BaAl2C2 [P-3m1, No. 164]; ML-r²SCAN; formation energy per atom: -0.07 eV atom⁻¹